Surrogate-model predictions

ML-estimated r2SCAN+rVV10 run on Ca4Bi2O(001)/MgTa2O6(100) stack finished: work of separation per unit area = 1 J/m^2
ML-estimated r2SCAN+rVV10 run on HfGe2(010)/c-BN(111)B stack (remark: this method failed a lab check: work of separation) finished: work of separation per unit area = 2.6 J/m^2
ML-estimated r2SCAN+rVV10 run on Y2BiO2(103)/CoGa(110) stack finished: work of separation per unit area = 1.5 J/m^2
ML-estimated r2SCAN+rVV10 run on bcc W(100)/HfB12(100) stack finished: work of separation per unit area = 5.5 J/m^2
ML-estimated r2SCAN+rVV10 run on CaWO4(001)/MgSiN2(010) stack finished: work of separation per unit area = 2.4 J/m^2
ML-estimated r2SCAN+rVV10 run on F-43m InP(110) on Fm-3m NaI(100) finished: work of separation per unit area = 0.2 J/m^2
ML-estimated r2SCAN+rVV10 run on Fm-3m Ni(110) on I4/mcm Mo5Si3(101) finished: work of separation per unit area = 4.4 J/m^2
ML-estimated r2SCAN+rVV10 run on RuO2(101)/CaMg2As2(10-11) stack (remark: this method failed a lab check: work of separation) finished: work of separation per unit area = 1.2 J/m^2